| Crystal | Functional | Remark | Form. energy [eV atom⁻¹] |
|---|---|---|---|
| non-crystalline AsTeS (atomic ratio As:Te:S = 20:35:45) | ML-r2SCAN+D3 | a learned potential made the glass | 0.02 |
| amorphous Sb6Si11Te83 | ML-r2SCAN+D3 | a learned potential made the glass | 0.07 |
| non-crystalline GaAsTeS (atomic ratio Ga:As:Te:S = 4:15:10:71) | ML-r2SCAN+D3 | a learned potential made the glass | -0.01 |
| amorphous Si65Al18Mg17 oxide | ML-DFT (r2SCAN) | a learned potential made the glass | -2.95 |
| a-GaSn (atomic ratio Ga:Sn = 79:21) | ML-r2SCAN+D3 | a learned potential made the glass | -0.45 |
| amorphous Si66Co28Sc6 oxynitride with 24% N | ML-DFT (r2SCAN) | a learned potential made the glass | -2.30 |
| non-crystalline La–Ta–Si–O (22.1 at.% La, 7.9 at.% Ta, 5.7 at.% Si and 64.3 at.% O) | ML-DFT (r2SCAN) | a learned potential made the glass | -3.43 |
| amorphous As66Mg34 oxide | ML-DFT (r2SCAN) | a learned potential made the glass | -2.22 |
| non-crystalline Al–Sr–Si–O–N (21.9 at.% Al, 11.8 at.% Sr, 10.1 at.% Si, 39.4 at.% O and 16.9 at.% N) | ML-DFT (r2SCAN) | a learned potential made the glass | -2.54 |
| non-crystalline Si–Sc–Sr–Ti–O (21.8 at.% Si, 5.8 at.% Sc, 6.2 at.% Sr, 2.5 at.% Ti and 63.6 at.% O) | ML-DFT (r2SCAN) | a learned potential made the glass | -3.15 |
| amorphous Al65Ge29V6 oxynitride with 28% N | ML-DFT (r2SCAN) | a learned potential made the glass | -2.26 |
| non-crystalline Y–Si–O–N (32.3 at.% Y, 9.1 at.% Si, 42.8 at.% O and 15.8 at.% N) | ML-DFT (r2SCAN) | a learned potential made the glass | -2.96 |
| non-crystalline GeSiAsS (atomic ratio Ge:Si:As:S = 18:23:26:33) | ML-r2SCAN+D3 | a learned potential made the glass | -0.18 |
| non-crystalline Si–Y–O–N (31.7 at.% Si, 6 at.% Y, 41.7 at.% O and 20.5 at.% N) | ML-DFT (r2SCAN) | a learned potential made the glass | -2.35 |
| non-crystalline AsSbSeS (atomic ratio As:Sb:Se:S = 13:11:53:23) | ML-r2SCAN+D3 | a learned potential made the glass | -0.01 |
| non-crystalline Ti–Si–La–O (15.9 at.% Ti, 11.7 at.% Si, 6.9 at.% La and 65.5 at.% O) | ML-DFT (r2SCAN) | a learned potential made the glass | -3.14 |